Machine-learning estimates (not simulated directly).

We ran ML-r²SCAN+rVV10 on amorphous Bi59Nb20Sr13Al8 oxide (remark: a learned potential made the glass) and found that its mean coordination of the cations is 5.3.
When non-crystalline Zr0.49Ge0.4Si0.11O2 is calculated with ML-r²SCAN+rVV10 (remark: a learned potential made the glass), the mean coordination of the cations is 5.3.
We ran ML-r²SCAN+rVV10 on non-crystalline MgO-ZrO2 (37 mol% ZrO2, balance MgO) (remark: a learned potential made the glass) and found that its mean coordination of the cations is 5.4.
We ran ML-r²SCAN+rVV10 on amorphous Si78W22 oxynitride with 20% N (remark: a learned potential made the glass) and found that its mean coordination of the cations is 4.2.
We ran ML-r²SCAN+rVV10 on amorphous Si94B6 oxynitride with 33% N (remark: a learned potential made the glass) and found that its mean coordination of the cations is 3.9.
We ran ML-r²SCAN+rVV10 on non-crystalline Si0.8Y0.2O1.9 (remark: a learned potential made the glass) and found that its mean coordination of the cations is 4.4.
When non-crystalline Al2O3-La2O3-SiO2-ZrO2 (25.7 mol% Al2O3, 21.3 mol% La2O3 and 16.2 mol% ZrO2, balance SiO2) is calculated with ML-r²SCAN+rVV10 (remark: a learned potential made the glass), the mean coordination of the cations is 5.3.
We ran ML-r²SCAN+rVV10 on non-crystalline Na2O-Ta2O5-Al2O3-ZrO2 (26.1 mol% ZrO2, 23.5 mol% Ta2O5 and 20.9 mol% Al2O3, balance Na2O) (remark: a learned potential made the glass) and found that its mean coordination of the cations is 5.4.